According to ML-DFT-r2SCAN, amorphous GeBTe (atomic ratio Ge:B:Te = 26:14:60) (remark: a learned potential made the glass) has a static dielectric constant of 20.9.
At the ML-r2SCAN with HSE06 band edges level, Hf₅Si₃ deposited on Si (001), with Pd segregation (remark: this method failed a lab check) shows an electron injection barrier of 0.41 eV.
According to ML-r2SCAN+rVV10, amorphous Nb79Hf21 oxide (remark: a learned potential made the glass) has a density ρ of 5.04 g/cm3.
At the ML-DFT-r2SCAN level, Ca₂AgS₂F₂ (I4/mmm, tetragonal) shows a predicted band-gap energy of 0.00 eV.